Estimated by a model fitted to DFT

| crystal | symmetry | system | functional | result |
|---|---|---|---|---|
| zinc-blende ZnSe | - | Fe(i) carrying total charge 0 | ML-predicted r2SCAN | migration barrier 0.61 eV |
| HfO2 | P21/c | mobile interstitial Cr in charge state +1, monoclinic | surrogate r2SCAN | activation energy for migration 2.77 eV |
| rutile SnO2 | - | interstitial W atoms [+2] | ML-predicted r2SCAN | migration energy 1.45 eV |
| bulk 2H-WS2 | - | Br_i in the +1 charge state | surrogate r2SCAN | hopping barrier for long-range diffusion 0.57 eV |
| Si3N4 | P63/m | He migration by the interstitial mechanism, β-phase, charge +2 | ML-estimated r2SCAN | migration enthalpy 0.28 eV |
| aluminium arsenide (AlAs) | - | vanadium hopping between interstitial positions, charge state 0 | ML-predicted r2SCAN meta-GGA | migration barrier 1.61 eV |
| YF3 | Pnma | Ge migration by the interstitial mechanism, orthorhombic, charge -2 | ML-estimated r2SCAN | long-range migration barrier 0.98 eV |
| SiC | F-43m | +2 state of substitutional S on the C sublattice diffusing with a C vacancy, 3C | surrogate r2SCAN | activation energy for migration 5.15 eV |
| LaAlO3 | R-3c | interstitial N in the +5 charge state, rhombohedral | ML-predicted r2SCAN | migration barrier 2.21 eV |
| tetragonal ZrO2 | - | Pd in interstitial configuration in charge state 0 | ML-estimated r2SCAN | rate-limiting migration barrier 1.23 eV |
| GaSb | F-43m | +1 state of P_int, zinc-blende | ML-estimated HSE06 | migration enthalpy 0.63 eV |
| GeO2 | P42/mnm | +1 state of the Fe interstitial, rutile | ML-r2SCAN | migration energy 0.33 eV |
| rhombohedral LiTaO3 | - | N interstitial in the -1 charge state | surrogate r2SCAN | energy barrier for diffusion (excluding formation) 0.98 eV |
| Al2O3 | C2/m | interstitial Ru carrying total charge +4, θ-phase | ML-estimated r2SCAN | migration enthalpy 1.97 eV |
| zinc-blende GaP | - | vacancy-assisted Li on Ga sites (with V_Ga) in charge state -5 | ML-estimated r2SCAN | hopping barrier for long-range diffusion 1.78 eV |
| ZrSiO4 | I41/amd | interstitial Ca atoms carrying total charge +2, zircon-type | ML-predicted r2SCAN | long-range migration barrier 0.32 eV |
| β-Ga2O3 | - | Zn interstitial in charge state 0 | ML-estimated r2SCAN | activation energy for migration 0.46 eV |
| InP | F-43m | Hf in interstitial configuration carrying total charge +1, zinc-blende | ML-estimated r2SCAN | migration enthalpy 1.68 eV |
| Y3Al5O12 | - | W_int, q = +6, garnet | estimated HSE06 | migration barrier 2.27 eV |
| CdTe | F-43m | Si_i(+4), zinc-blende | ML-HSE06 | hopping barrier for long-range diffusion 1.48 eV |
| ZnTe | F-43m | Sn in interstitial configuration [+1], zinc-blende | ML-r2SCAN | hopping barrier for long-range diffusion 0.88 eV |
| CaF2 | - | Hf atom at an interstitial site [+4], fluorite-type | ML-predicted r2SCAN | migration barrier 2.91 eV |